* Mg₂In₅ (space group P4/mbm): ML-r2SCAN solar absorptance α_s (opaque) 11.8 %
* Y2MnMgC (space group P4/mmm): ML-r2SCAN solar absorptance α_s (opaque) 51.2 %
* Y₂MgIr₄Ge₃ (space group P-4m2): ML-r2SCAN solar absorptance α_s (opaque) 46.2 %
* La₄AgAu₃ (space group Pmm2): ML-r2SCAN solar absorptance α_s (opaque) 37.7 %
* ScP7 (space group Fm-3m): ML-r2SCAN solar absorptance α_s (opaque) 49.7 %
* Sr₃CoRh₂ (space group P4/mmm): ML-r2SCAN solar absorptance α_s (opaque) 45.6 %
* Ce₅Be (space group C2/m): ML-r2SCAN solar absorptance α_s (opaque) 29.8 %
* Pd₃Au₂Sn₂ (space group R-3m): ML-r2SCAN solar absorptance α_s (opaque) 34.2 %